At the ML-r²SCAN with HSE06 band edges level, interstitial O in Lu2Si2O7 in P43212 (in the growth that favours it most) (remark: further charges may be stable) shows a defect formation energy at mid-gap of 2.15 eV. According to ML-r²SCAN, Ru2B3 on β-Ga2O3(-201) has an interfacial energy of 0.44 J m-2. At the ML-r²SCAN+rVV10 level, rhombohedral Ba4ZrSe6 in No. 167 shows a conduction-band effective mass of 1.66 m0. According to ML-HSE06 + SOC, GaAs0.4375P0.5625/Al0.875Ga0.125As0.8125Sb0.1875 on InP(001) (remark: this method failed a lab check) has a hole barrier from GaAs0.4375P0.5625 into Al0.875Ga0.125As0.8125Sb0.1875 of 0.24 eV. At the ML-GGA-PBEsol level, cubic Hf7Nb2C9 in No. 225 shows an enthalpy of formation of -0.91 eV atom⁻¹. At the ML-r²SCAN level, glassy AlYOxNy (Al:Y = 53:47, O:N = 50:50) (remark: a learned potential made the glass) shows a static dielectric constant of 15.5. According to ML-r²SCAN+rVV10, rhombohedral CsRuCl6 in No. 166 has a mh* of 2.83 m0. At the ML model of the study of a defect (r²SCAN, against HSE06's band edges) level, Zn(In) in rhombohedral Al3InPN3 in No. 148 (remark: further charges may be stable) shows a defect formation energy E_f (EF at midgap, most favorable chemical potentials) of 0.89 eV. According to ML-r²SCAN+rVV10, Pd(001) on TiC(001) (rock salt structure) (remark: this method failed a lab check) has an interfacial cleavage energy of 3.29 J m-2. According to ML-r²SCAN, hexagonal Co2CrRuC4 in No. 187 has a bulk modulus of 319 GPa. According to ML-r²SCAN+rVV10, the (110) surface of LiBS2 in I-42d has an ionization potential (IP) of 6.10 eV. According to ML-PBE0, hexagonal Mo(N3)F in No. 187 has an estimated band-gap energy of 2.42 eV.